Values estimated by a neural network for materials that may not exist

Crystal; Method; Remark; Predicted E_Tauc [eV]
amorphous Hf81Sc19 oxide; ML-r2SCAN with HSE06's shift; "a learned potential made the glass; this method failed a lab check"; 5.5